Estimates for ideal, clean interfaces

an Ag(001)/CuAl2-structured W2B(101) stack was studied in ML-r²SCAN+rVV10 (remark: this method has passed no lab check, and failed one on pairs that react), where its interfacial work of separation equals 2.98 J/m2.
Be(0001) on TiAl-ended Ti3AlC(001) (antiperovskite structure) was studied in ML-r²SCAN+rVV10 (remark: this method has passed no lab check, and failed one on pairs that react), where its interfacial work of separation equals 2.84 J/m2.